ML estimates (not first-principles results).

ML-DFT-r2SCAN run on amorphous Sb64Y25Sc11 oxynitride with 23% N (remark: a learned potential made the glass) finished: ΔE_form = -1.95 eV/atom
ML-r2SCAN+D3 run on Si–Te–Se glass (16 at.% Si, 17 at.% Te and 67 at.% Se) (remark: a learned potential made the glass) finished: ΔE_form = -0.14 eV/atom
ML-r2SCAN+D3 run on amorphous Ge18Ga11Te48Se23 (remark: a learned potential made the glass) finished: ΔE_form = -0.12 eV/atom
ML-r2SCAN+D3 run on Ge–Si–Te–Se glass (21 at.% Ge, 8 at.% Si, 25 at.% Te and 46 at.% Se) (remark: a learned potential made the glass) finished: ΔE_form = -0.14 eV/atom
ML-DFT-r2SCAN run on Y-Si-Ti-O-N glass (cation ratio Y:Si:Ti = 54:40:6, N/(N+O) = 0.27) (remark: a learned potential made the glass) finished: ΔE_form = -2.88 eV/atom
ML-DFT-r2SCAN run on Si-La-Ti-O-N glass (cation ratio Si:La:Ti = 53:35:12, N/(N+O) = 0.2) (remark: a learned potential made the glass) finished: ΔE_form = -2.85 eV/atom
ML-DFT-r2SCAN run on AlTaSiOx glass (Al:Ta:Si = 64:25:11) (remark: a learned potential made the glass) finished: ΔE_form = -3.05 eV/atom
ML-DFT-r2SCAN run on amorphous Y56Si36La8 oxide (remark: a learned potential made the glass) finished: ΔE_form = -3.47 eV/atom
ML-DFT-r2SCAN run on Si-La-O-N glass (cation ratio Si:La = 96:4, N/(N+O) = 0.21) (remark: a learned potential made the glass) finished: ΔE_form = -2.47 eV/atom
ML-r2SCAN+D3 run on Ge–As–Se–S glass (9 at.% Ge, 17 at.% As, 67 at.% Se and 7 at.% S) (remark: a learned potential made the glass) finished: ΔE_form = -0.04 eV/atom
ML-r2SCAN+D3 run on As–Sb–Te–Se glass (16 at.% As, 16 at.% Sb, 60 at.% Te and 8 at.% Se) (remark: a learned potential made the glass) finished: ΔE_form = 0.05 eV/atom
ML-r2SCAN+D3 run on As–Sb–Te–Se glass (29 at.% As, 29 at.% Sb, 12 at.% Te and 30 at.% Se) (remark: a learned potential made the glass) finished: ΔE_form = -0.02 eV/atom
ML-DFT-r2SCAN run on amorphous Sb52Al43Ti5 oxide (remark: a learned potential made the glass) finished: ΔE_form = -2.37 eV/atom
ML-DFT-r2SCAN run on SiScTaOx glass (Si:Sc:Ta = 72:21:7) (remark: a learned potential made the glass) finished: ΔE_form = -3.05 eV/atom
ML-DFT-r2SCAN run on GeScMgOx glass (Ge:Sc:Mg = 85:11:4) (remark: a learned potential made the glass) finished: ΔE_form = -2.25 eV/atom
ML-r2SCAN+D3 run on Si–Sb–Se glass (23 at.% Si, 20 at.% Sb and 57 at.% Se) (remark: a learned potential made the glass) finished: ΔE_form = -0.26 eV/atom
ML-DFT-r2SCAN run on SiMgScOx glass (Si:Mg:Sc = 45:43:12) (remark: a learned potential made the glass) finished: ΔE_form = -3.02 eV/atom
ML-DFT-r2SCAN run on SiMgOx glass (Si:Mg = 76:24) (remark: a learned potential made the glass) finished: ΔE_form = -2.91 eV/atom
ML-r2SCAN+D3 run on Te–Se glass (21 at.% Te and 79 at.% Se) (remark: a learned potential made the glass) finished: ΔE_form = 0.09 eV/atom
ML-DFT-r2SCAN run on Si-Ta-O-N glass (cation ratio Si:Ta = 80:20, N/(N+O) = 0.26) (remark: a learned potential made the glass) finished: ΔE_form = -2.33 eV/atom
ML-DFT-r2SCAN run on Ti-Mg-O-N glass (cation ratio Ti:Mg = 74:26, N/(N+O) = 0.34) (remark: a learned potential made the glass) finished: ΔE_form = -2.11 eV/atom
ML-r2SCAN+D3 run on Ge–As–Te–Se glass (30 at.% Ge, 17 at.% As, 18 at.% Te and 35 at.% Se) (remark: a learned potential made the glass) finished: ΔE_form = -0.04 eV/atom
ML-DFT-r2SCAN run on amorphous Sr45Si30Al25 oxide (remark: a learned potential made the glass) finished: ΔE_form = -3.19 eV/atom
ML-r2SCAN+D3 run on Si–As–Sb–Te glass (10 at.% Si, 10 at.% As, 59 at.% Sb and 21 at.% Te) (remark: a learned potential made the glass) finished: ΔE_form = 0.04 eV/atom
ML-DFT-r2SCAN run on SiMgOx glass (Si:Mg = 88:12) (remark: a learned potential made the glass) finished: ΔE_form = -2.91 eV/atom
ML-r2SCAN+D3 run on Ge–Si–Se glass (39 at.% Ge, 7 at.% Si and 54 at.% Se) (remark: a learned potential made the glass) finished: ΔE_form = -0.18 eV/atom
ML-DFT-r2SCAN run on AlGeLaOx glass (Al:Ge:La = 36:34:30) (remark: a learned potential made the glass) finished: ΔE_form = -2.97 eV/atom
ML-r2SCAN+D3 run on As–Te glass (26 at.% As and 74 at.% Te) (remark: a learned potential made the glass) finished: ΔE_form = 0.12 eV/atom
ML-DFT-r2SCAN run on Al-O-N glass (N/(N+O) = 0.37) (remark: a learned potential made the glass) finished: ΔE_form = -2.34 eV/atom
ML-r2SCAN+D3 run on As–Te–S glass (30 at.% As, 25 at.% Te and 45 at.% S) (remark: a learned potential made the glass) finished: ΔE_form = 0.01 eV/atom
ML-DFT-r2SCAN run on MgTiLaOx glass (Mg:Ti:La = 63:26:11) (remark: a learned potential made the glass) finished: ΔE_form = -3.01 eV/atom
ML-DFT-r2SCAN run on amorphous As42Ta40Ti18 oxide (remark: a learned potential made the glass) finished: ΔE_form = -2.49 eV/atom